Neither calculated nor measured, every value below is a machine-learned model's estimate of what the named method would find. Some random noise has been added.

The ML-r2SCAN+rVV10 prediction for the relaxed work of separation (cost per unit area of detaching the film, with the impurity on the more favourable face) of the interface between CoAl(110) and rock salt-type TiC(001) containing 12.5 atoms/nm² of C (remark: this method has passed no lab check, and failed one on pairs that react) is about 2.91 J/m².
ML-r2SCAN bulk-to-interface transfer energy (dopant energy at the best interface site minus that in the semiconductor) for Zr at an interstitial site at an interface site in the Mo3Si (A15)/SiGe(110) stack (remark: an idealized interface): -2.8 eV.
We consider the BZn3V cluster in Ge (Fd-3m), for which the ML-HSE06 total binding energy (energy released on assembling the neutral cluster from isolated neutral defects) is about 3.10 eV.
The entry for interstitial Co at the interface of amorphous In0.9P0.1O1.6 on Si(001) (remark: an idealized interface; a learned potential made the glass) records the ML-r2SCAN dopant segregation energy (best interface site relative to the semiconductor interior, negative if the interface is preferred) as -0.28 eV.
ML-r2SCAN+rVV10 puts the relaxed work of separation for CuZn(110)/TaN(001) (rock salt structure) with 12.1 atoms of B per square nanometre between film and substrate (remark: this method has passed no lab check, and failed one on pairs that react) at about 2.8 J/m2.
The dopant segregation energy obtained with ML-r2SCAN for Na at an interstitial site at the plane of contact between Pd2Ge (Fe2P type) and Si(111) (remark: an idealized interface) is -0.9 eV.
Modelling substitutional P at an interface site in the Ti3Rh5/Si(111) stack (remark: an idealized interface) with ML-r2SCAN, one finds that the interface segregation energy is -0.9 eV.
The ML-r2SCAN dopant segregation energy for the Cu interstitial at the boundary between Ge(110) and a film of Li (remark: an idealized interface) is -1.7 eV.
Note on the Ru(0001)/rutile-type TiO2(110) junction incorporating H at an areal density of 10.5 nm^-2 (remark: not checked against measurements): work of separation (relaxed, with the impurity staying on whichever surface gives the lower energy) with ML-r2SCAN is 0.4 J/m2.
